| crystal | symmetry | case | method | E$_{surf}$ [J m⁻²] |
|---|---|---|---|---|
| ReTe2Cl12 | P-1 | (011) surface | ML-r2SCAN+rVV10 | 0.1 |
| SrNiZn | C2/m | (100) surface | ML-r2SCAN | 0.6 |
| trigonal Sr$_2$AgMgUSb | P3m1 | (0001) facet | ML-r2SCAN+rVV10 | 0.7 |
| Sr2PrPd9 | R-3m | (0001) surface | ML-r2SCAN | 1.2 |
| AgInTeSe | I212121 | (101) surface | ML-r2SCAN+D4 | 0.4 |
| monoclinic CaIr$_6$ | C2/c | (201) facet | ML-r2SCAN | 2.1 |
| orthorhombic Mn$_3$MoIr$_2$ | Cmmm | (001) facet | ML-r2SCAN | 2.4 |
| cubic KSrLaWO$_6$ | F-43m | (210) facet | ML-r2SCAN | 0.9 |
| tetragonal La$_2$CoZnC | P4/mmm | (001) facet | ML-r2SCAN | 1.2 |
| RhPTe | P213 | (110) surface | ML-r2SCAN+rVV10 | 1.5 |
| orthorhombic Cd$_4$OS$_3$ | Pmn2$_1$ | (100) facet | ML-r2SCAN+rVV10 | 0.6 |
| triclinic Tl$_2$PdAs$_4$Se$_6$S$_2$ | P-1 | (010) facet | ML-r2SCAN+rVV10 | 0.3 |
| triclinic NaAl$_2$F$_7$ | P-1 | (010) facet | ML-r2SCAN | 0.6 |
| tetragonal CoTa$_2$O$_6$ | P4$_2$/mnm | (110) facet | ML-r2SCAN | 1.1 |
| Ta5AlSi2 | I4/mcm | (100) surface | ML-r2SCAN | 2.8 |
| tetragonal TaP | I4$_1$md | (301) facet | ML-r2SCAN | 2.6 |